These calculated values have been blurred a little, so none is exact

Q: What does approximate DFT-HSE06 give for C on O's site next to W on Hf's site in monoclinic HfO2 (space group P21/c) (remark: the host may rearrange around C_O–W_Hf(+7); C_O–W_Hf(+7) may not be converged; C_O–W_Hf can rearrange into a lower defect)?
A: The association energy for C(O)^{•••••} + W(Hf)^{••} -> (C(O)-W(Hf))^{•••••••} (isolated defects minus complex) is -1.46 eV.

Task: estimate the approximate DFT-HSE06 result for a defect pair of N at the O position and N at the O position in α-Al2O3 (space group No. 167).
Answer: association energy for N(O)′ + N(O)′ -> (N(O)-N(O))′′ (isolated defects minus complex) -0.59 eV

Q: What does approximate DFT-HSE06 give for N on O's site next to Y on Ge's site in alpha-quartz GeO2 (space group P3121) (remark: N_O–Y_Ge(+3) can rearrange into a lower defect; N_O–Y_Ge(+3) may not be converged; N_O–Y_Ge can rearrange into a lower defect; a lower state of N_O–Y_Ge(+3) may be missing; the host may rearrange around N_O(+2); Y_Ge can rearrange into a lower defect; the host may rearrange around Y_Ge(+2); a lower state of Y_Ge(+2) may be missing)?
A: The association energy for Fermi level at the host's own trapped hole's level (isolated defects minus complex) is 2.37 eV.

Q: What does approximate DFT-HSE06 give for Si on Ga's site next to interstitial H in wurtzite GaN (space group P63mc)?
A: The association energy for Si(Ga)^{•} + H(i)^{•} -> (Si(Ga)-H(i))^{••} (isolated defects minus complex) is -0.34 eV.

Task: estimate the approximate DFT-HSE06 result for a defect pair of B at the C position and a vacant Si site in 4H-SiC (remark: B_C–v_Si(-1) can rearrange into a lower defect; B_C–v_Si can rearrange into a lower defect; v_Si can rearrange into a lower defect).
Answer: association energy for B(C)′ + Va(Si)^{×} -> (B(C)-Va(Si))′ (isolated defects minus complex) 0.99 eV

Task: estimate the approximate DFT-HSE06 result for Mg on Si's site next to interstitial H in alpha-quartz SiO2 (space group P3221).
Answer: association energy for Fermi energy at mid-gap (isolated defects minus complex) 3.23 eV

Task: estimate the approximate DFT-HSE06 result for Al on B's site next to C on N's site in h-BN (space group P63/mmc).
Answer: association energy for Al(B)^{×} + C(N)′ -> (Al(B)-C(N))′ (isolated defects minus complex) 0.08 eV

Q: What does approximate DFT-HSE06 give for Mg on Ga's site next to N on O's site in β-Ga2O3 (space group C2/m)?
A: The association energy for Mg(Ga)′ + N(O)^{•} -> (Mg(Ga)-N(O))^{×} (isolated defects minus complex) is 0.3 eV.

Q: What does approximate DFT-HSE06 give for a defect pair of N at the As position and an interstitial Li atom in zinc blende GaAs?
A: The association energy for neutral pair from neutral constituents (isolated defects minus complex) is -0.06 eV.

Q: What does approximate DFT-HSE06 give for a defect pair of C at the P position and Zn at the In position in ZB InP?
A: The association energy for neutral pair from neutral constituents (isolated defects minus complex) is -0.44 eV.

Q: What does approximate DFT-HSE06 give for a defect pair of Al at the Hf position and W at the Hf position in ZrHfO4 (space group No. 7) (alloy in an ordered configuration)?
A: The association energy for neutral pair from neutral constituents (isolated defects minus complex) is 2.79 eV.

Q: What does approximate DFT-HSE06 give for a defect pair of O at the N position and Y at the Al position in wurtzite AlN?
A: The association energy for O(N)^{•} + Y(Al)^{×} -> (O(N)-Y(Al))^{•} (isolated defects minus complex) is 0.46 eV.

Task: estimate the approximate DFT-HSE06 result for a defect pair of Sn at the In position and an O interstitial in bixbyite In2O3 (space group No. 206).
Answer: association energy for Sn(In)^{•} + O(i)^{•} -> (Sn(In)-O(i))^{••} (isolated defects minus complex) -0.55 eV

Task: estimate the approximate DFT-HSE06 result for a defect pair of C at the O position and Ge at the Zr position in m-ZrO2.
Answer: association energy for neutral pair from neutral constituents (isolated defects minus complex) 2.43 eV

Q: What does approximate DFT-HSE06 give for a defect pair of Cl at the S position and Ta at the W position in tungstenite (WS2) (space group No. 194)?
A: The association energy for Cl(S)^{•} + Ta(W)′ -> (Cl(S)-Ta(W))^{×} (isolated defects minus complex) is 0.45 eV.

Task: estimate the approximate DFT-HSE06 result for a defect pair of a vacant Si site and an interstitial H atom in zinc blende SiGe (space group No. 216) (alloy in an ordered configuration).
Answer: association energy for Va(Si)^{×} + H(i)′ -> (Va(Si)-H(i))′ (isolated defects minus complex) 2.1 eV

Task: estimate the approximate DFT-HSE06 result for a defect pair of Ge at the Si position and Hf at the Si position in beta-Si3N4.
Answer: association energy for Ge(Si)^{×} + Hf(Si)^{×} -> (Ge(Si)-Hf(Si))^{×} (isolated defects minus complex) 0.1 eV

Task: estimate the approximate DFT-HSE06 result for a vacancy of Ge next to a vacancy of Ge in diamond-cubic Ge (space group Fd-3m) (remark: v_Ge–v_Ge(0) may not be converged).
Answer: association energy for Fermi energy at the valence band edge (isolated defects minus complex) 1.93 eV

Task: estimate the approximate DFT-HSE06 result for a defect pair of Zn at the Ga position and Zn at the Ga position in CuAu-type GaInAs2 (alloy in an ordered configuration).
Answer: association energy for Zn(Ga)′ + Zn(Ga)′ -> (Zn(Ga)-Zn(Ga))′′ (isolated defects minus complex) -0.89 eV

Q: What does approximate DFT-HSE06 give for Ga on Si's site next to P on Si's site in diamond cubic Si (space group Fd-3m)?
A: The association energy for neutral pair from neutral constituents (isolated defects minus complex) is 1.71 eV.

Q: What does approximate DFT-HSE06 give for a defect pair of F at the O position and Y at the La position in hexagonal La2O3?
A: The association energy for F(O)^{•} + Y(La)^{×} -> (F(O)-Y(La))^{•} (isolated defects minus complex) is 0.01 eV.

Task: estimate the approximate DFT-HSE06 result for a defect pair of Be at a substitutional site and S at a substitutional site in C (space group No. 227).
Answer: association energy for Be(C)′′ + S(C)^{••} -> (Be(C)-S(C))^{×} (isolated defects minus complex) 6.9 eV

Q: What does approximate DFT-HSE06 give for a defect pair of Al at the Zn position and a vacant Zn site in ZnGaInO4 (space group No. 10) (alloy in an ordered configuration)?
A: The association energy for Al(Zn)^{•} + Va(Zn)′′ -> (Al(Zn)-Va(Zn))′ (isolated defects minus complex) is 0.69 eV.